Learned estimates of DFT results for materials that may not exist (not simulated directly)

With ML-r2SCAN with HSE06 band edges, we obtain for the HfRh/c-BN(110) contact (remark: this method failed a lab check) a Schottky barrier to the conduction band of 3.03 eV.
Calculations on the ScNi2Ga/β-Ga2O3(010) contact with ML-r2SCAN with HSE06 band edges (remark: this method failed a lab check) yield a Schottky barrier to the conduction band of 0.12 eV.
With ML-r2SCAN with HSE06 band edges, we obtain for the VPd3/AlSb(001) contact (remark: this method failed a lab check) a Schottky barrier to the conduction band of 1.03 eV.
With ML-r2SCAN with HSE06 band edges, we obtain for RhGa on Ga2AsP(001) (remark: this method failed a lab check) a Schottky barrier to the conduction band of 1.13 eV.
With ML-r2SCAN with HSE06 band edges, we obtain for the YRh2/Ge(001) contact (remark: this method failed a lab check) a Schottky barrier to the conduction band of 0.37 eV.
Calculations on the YB2/AlAs(001) contact with ML-r2SCAN with HSE06 band edges (remark: this method failed a lab check) yield a Schottky barrier to the conduction band of 0.66 eV.
With ML-r2SCAN with HSE06 band edges, we obtain for the ReB2/AlGaN2(10-10) contact (remark: this method failed a lab check) a Schottky barrier to the conduction band of 1.47 eV.
With ML-r2SCAN with HSE06 band edges, we obtain for the LaNi3/Si(111) contact (remark: this method failed a lab check) a Schottky barrier to the conduction band of 0.41 eV.
With ML-r2SCAN with HSE06 band edges, we obtain for the Zr3In/Si(110) contact, with segregated Ba (remark: this method failed a lab check) a Schottky barrier to the conduction band of 0.33 eV.
Calculations on V3Ir on Si(111), with segregated Cl with ML-r2SCAN with HSE06 band edges (remark: this method failed a lab check) yield a Schottky barrier to the conduction band of 0.51 eV.
Calculations on Zr2Ni on N-terminated diamond(001) with ML-r2SCAN with HSE06 band edges (remark: this method failed a lab check) yield a Schottky barrier to the conduction band of 3.57 eV.
Calculations on the SrSi/AlGaN2(0001) contact with ML-r2SCAN with HSE06 band edges (remark: this method failed a lab check) yield a Schottky barrier to the conduction band of 0.57 eV.